Predictions of a model fitted to DFT for real and hypothetical materials (not simulated directly):

Crystal	Space group	Theory	Result
Th₅Sb₃	I4/mcm	ML-r²SCAN	unscreened plasma frequency 3.08 eV
Cd₂PdCa	Pnma	ML-r²SCAN, from the Fermi surface	mean plasma frequency 4.01 eV
Ru3O4	Pmn21	ML-r²SCAN	unscreened plasma frequency 1.87 eV
InNi₂Al₂	P4/mbm	ML-r²SCAN, from the Fermi surface	mean plasma frequency 5.17 eV
Zn2ZrAu3	P4/mmm	ML-r²SCAN	unscreened plasma frequency 6.45 eV
La3Mg7Al4	C2/m	ML-r²SCAN	unscreened plasma frequency 2.44 eV
InRh₄Y	F4̄3m	ML-r²SCAN	unscreened plasma frequency 4.01 eV
MnMo₃Nb₆	P2₁/m	ML-r²SCAN	unscreened plasma frequency 3.66 eV
Ni₃Ca₂Si₂	Pmmm	ML-r²SCAN	unscreened plasma frequency 3.62 eV
Nb6PdAl5	Cmmm	ML-r²SCAN	unscreened plasma frequency 4.05 eV
Pt₃Ni₃In₂ZnBa	P4/mmm	ML-r²SCAN	unscreened plasma frequency 3.65 eV
HfRhPtAl	I-4m2	ML-r²SCAN	unscreened plasma frequency 2.36 eV
ordered Hf₀.₄Zr₀.₆Ge	Cmcm	ML-r²SCAN	unscreened plasma frequency 2.80 eV
Au₂Al₂Be₃Sc	P4/mmm	ML-r²SCAN	unscreened plasma frequency 5.12 eV
PtZr₂La	P4₂/nbc	ML-r²SCAN	unscreened plasma frequency 3.69 eV
Y₆OIn₅	Cmmm	ML-r²SCAN	unscreened plasma frequency 2.66 eV
Be₂GaNi₃	C2/m	ML-r²SCAN	unscreened plasma frequency 5.33 eV
Cr2GeSe4	Cmcm	ML-r²SCAN	unscreened plasma frequency 1.55 eV
CoMg₃La₄	P4/mmm	ML-r²SCAN	unscreened plasma frequency 2.90 eV
Ca₄Cu₂SnP₂Ir₄Au₄	Cm	ML-r²SCAN	unscreened plasma frequency 3.35 eV
IrNi₁₁	P4/nmm	ML-r²SCAN	unscreened plasma frequency 5.33 eV
Ta₂AsS₂	P3̄m1	ML-r²SCAN+rVV10	unscreened plasma frequency 3.76 eV
Sn₂Ta₂Mg	P4/mbm	ML-r²SCAN	unscreened plasma frequency 2.59 eV
Ni₁₀TiMgGe₄	P4/mmm	ML-r²SCAN	unscreened plasma frequency 2.74 eV
Ir₂WMg	P4/mmm	ML-r²SCAN	unscreened plasma frequency 6.83 eV
ScMg2In3	Cmmm	ML-r²SCAN	unscreened plasma frequency 5.10 eV
Ba4Ru2Ge	R-3m	ML-r²SCAN	unscreened plasma frequency 2.05 eV
ScIr4Si2	I4mm	ML-r²SCAN	unscreened plasma frequency 3.67 eV
Sn₂AlTi₃	P6₃/mmc	ML-r²SCAN	unscreened plasma frequency 2.86 eV
Zn₄InSi₂Ir₂Os₂	P6̄m2	ML-r²SCAN	unscreened plasma frequency 4.58 eV
La₃CBi	Pnma	ML-r²SCAN	unscreened plasma frequency 1.86 eV
PdAuSn2	P-3m1	an ML model of the bands' velocities (r²SCAN, with PBEsol's spin-orbit correction)	Drude plasma frequency calculated with r2SCAN 6.67 eV